Approximate values from a learned model for materials that may not exist (not simulated directly):

ML-r2SCAN+rVV10 shifted to the HSE06 gap gives Rb$_3$LiAuBr$_7$ (space group #15) a direct absorption at 589 nm of 6.1 per μm.